# Output of a DFT surrogate for real and hypothetical materials

ML-r2SCAN with HSE06 band edges predicts that the point defect Te_As in Co5Ta4As5 [I-4] (remark: further charges may be stable) has a (+1/0) CTL above the VBM of 1.86 eV.
ML-HSE gives the point defect N_O in Be7MgO8 [P3m1] (remark: further charges may be stable) a (+1/0) CTL above the VBM of 0.90 eV.
ML-r2SCAN with HSE06 band edges gives the point defect V_Li in CrLiS2 [P-3m1] (remark: further charges may be stable) a (+1/0) CTL above the VBM of 0.13 eV.
ML-HSE gives the point defect H_i in WS2 [R3m] (remark: further charges may be stable) a (+1/0) CTL above the VBM of 1.13 eV.
ML-HSE predicts that the point defect Ti_Al in AlZnNaS3 [Pmn21] (remark: further charges may be stable) has a (+1/0) CTL above the VBM of 1.61 eV.
ML-r2SCAN with HSE06 band edges gives the point defect Cl_O in PtSe2O6 [P21/c] (remark: further charges may be stable) a (+1/0) CTL above the VBM of 1.88 eV.
ML-HSE gives Se on Cl's site in RbCdCl3 [Pnma] (remark: further charges may be stable) a (+1/0) CTL above the VBM of 1.84 eV.
ML-DD-RSH-CAM predicts that Co on Al's site in PdAl10O16 [R3m] (remark: further charges may be stable) has a (+1/0) CTL above the VBM of 0.75 eV.
ML-r2SCAN+rVV10 with HSE06 band edges gives the point defect Sr_i in In2Sr3N4 [C2/c] (remark: further charges may be stable) a (+1/0) CTL above the VBM of 1.91 eV.
ML-r2SCAN with HSE06 band edges predicts that S on Be's site in BeMg2S3 [Cc] (remark: further charges may be stable) has a (+1/0) CTL above the VBM of 1.11 eV.
ML-r2SCAN+rVV10 with HSE06 band edges predicts that the point defect H_i in BeHg4Se5 [I-4] (remark: further charges may be stable) has a (+1/0) CTL above the VBM of 0.61 eV.
ML-r2SCAN with HSE06 band edges gives the point defect N_Si in CdCu2SiTe2S2 [Fmm2] (remark: further charges may be stable) a (+1/0) CTL above the VBM of 0.34 eV.